Estimates, from a fitted model

For each compound: ML-estimated Debye characteristic temperature [K]; ML-estimated formation enthalpy [eV/atom]; ML-estimated bulk modulus [gigapascals]
Ba0.58Sr0.42In3 | 190 -0.42 36.1
Al2 Co3 Si3 | 590 -0.44 172
Cu₂.₉Ag₀.₁SbSe₄ | 230 -0.22 62
LaPtMg intermetallic | 200 -0.88 74
Be1 Ge1 P2 | 550 -0.36 93
La5Lu6Al12Ni3Ge9 | 330 -0.77 86
bismuth chloride Bi₂Cl | 130 -0.40 31.8
lanthanum titanium boride LaTi₂B₄ | 710 -0.84 158
Ge1 S3 | 220 -0.35 13.8
Ag₅HC₂N₄ [P4/ncc, No. 130] | 170 0.31 42.5
LaAl₃Pd intermetallic | 360 -0.74 87
TmAlZn intermetallic | 320 -0.51 79
Mn3 N5 Yb3 | 390 -1.16 140
lithium rubidium indium fluoride LiRb₂InF₆ [Fm3̄m, No. 225] | 310 -3.04 41.3
LaCo0.75V0.25Sb3 | 240 -0.66 81
Al2 O12 Si3 Zn3 | 680 -2.88 179